Estimates for ideal, clean interfaces

crystal, functional, remark, ideal work of separation [J m⁻²]
Pm-3m ScRh3(111) on Pnma BaBr2(001), ML-predicted r²SCAN+rVV10, this method failed a lab check: work of separation, 0.94
1T-PtTe2 (0001) with a trigonal HfTe2 (0001) overlayer, ML-predicted r²SCAN+rVV10, -, 0.39
rhombohedral RbTbS2 (10-14) with an α-MoB (001) overlayer, ML-predicted r²SCAN+rVV10, this method failed a lab check: work of separation, 1.03
tetragonal InGaAs2 (100) [zincblende (110)] with an orthorhombic LaYO3 (001) overlayer, ML-predicted r²SCAN+rVV10, -, 1.19
trigonal Pd3P2S8 (0001) with a trigonal Hf2N2S (0001) overlayer, ML-predicted r²SCAN+rVV10, -, 0.16
orthorhombic SrSi6N8 (100) with a rhombohedral AlF3 (01-12) overlayer, ML-predicted r²SCAN+rVV10, -, 1.84
tetragonal CoPt (001) with an orthorhombic HfTe5 (010) overlayer, ML-predicted r²SCAN+rVV10, -, 1.61
Fm-3m Pt(111) on Pnma BaCu2Se2(100), ML-predicted r²SCAN+rVV10, this method failed a lab check: work of separation, 2.27
orthorhombic YCuS2 (001) with an antifluorite Mg2Si (111) overlayer, ML-predicted r²SCAN+rVV10, -, 0.71
Fm-3m Ni(111) on Cmcm TaB(001), ML-predicted r²SCAN+rVV10, -, 4.54
Pm-3m FeCo(110) on Fm-3m La(111), ML-predicted r²SCAN+rVV10, -, 3.39
orthorhombic TiGe2 (111) with a cubic LuMg (110) overlayer, ML-predicted r²SCAN+rVV10, -, 2.65